A fitted model's guesses for known or invented materials:

Na(110)/Sn-terminated SrSnO$_{3}$(010) stack by ML-r2SCAN+rVV10 (remark: this method failed a lab check) → reversible work per unit area to separate the interface into two free surfaces 1.76 J/m2
CuBe$_{2}$GaS$_{4}$ (I$\bar{4}$) by ML-r²SCAN → effective mass of electrons 0.54 m0
Cs$_{2}$Ta$_{3}$IO$_{12}$ (P4$_{3}$32) by ML-r²SCAN → predicted band gap 3.12 eV
LuCoTeO$_{6}$ (P6$_{3}$22) by ML-r2SCAN, quasi-harmonic to first order → mean linear thermal expansion coefficient at room temperature from r2SCAN 4.6 ppm/°C